Values estimated by a neural network for known or invented materials (not simulated directly):

Formula	Space group	Method	Formation energy per atom [eV per atom]
CdCu₂Ti	P4/nmm	ML-DFT-r2SCAN	-0.05
PdCu6Au5	P4/mmm	ML-DFT-r2SCAN	-0.08
F₆V₂Zn	C2	ML-r2SCAN+U	-2.83
FeNi₈	I4/mmm	ML-DFT-r2SCAN	-0.06
CaYMn2O6	Pmn21	ML-r2SCAN+U	-2.81
Ba₉O₂₀Sn₄Sr₃	P-4	ML-DFT-r2SCAN	-2.64
Mg₂Sn₆Ti₃	Cmcm	ML-DFT-r2SCAN	-0.21
BiGe₂Y	I-42d	ML-DFT-PBEsol	-0.33